Machine-learning estimates, not calculations

| formula | space group | system | method | migration barrier [eV] |
|---|---|---|---|---|
| HfO2 | P21/c | Si migration by the interstitial mechanism, monoclinic, charge +2 | ML-r2SCAN | 2.69 |